Properties predicted by machine learning for materials that may not exist.

With ML-r²SCAN, we obtain for monoclinic KV$_{3}$O$_{8}$ [No. 11] a gap slope with pressure of 7 meV/GPa.
Calculations on C3H4NaN3OS3 [P-1] with ML-r²SCAN+rVV10 yield a gap slope with pressure of -101 meV/GPa.
Calculations on triclinic AgCd$_{2}$WO$_{6}$ [No. 1] with ML-r²SCAN yield a gap slope with pressure of -6 meV/GPa.
Calculations on trigonal AgCdRuF$_{6}$ [No. 163] with ML-r²SCAN yield a gap slope with pressure of -27 meV/GPa.
Calculations on tetragonal AgAu$_{2}$NbTe$_{4}$ [No. 82] with ML-r²SCAN+rVV10 yield a gap slope with pressure of -6 meV/GPa.
With ML-r²SCAN, we obtain for SmAsO4 [I41/a] (remark: 4f levels left out) a gap slope with pressure of 40 meV/GPa.
Calculations on tetragonal MgHgTh$_{2}$P$_{4}$ [No. 82] with ML-r²SCAN+rVV10 yield a gap slope with pressure of -10 meV/GPa.
With ML-r²SCAN, we obtain for Pb5(AsO4)3F [P63/m] a gap slope with pressure of -7 meV/GPa.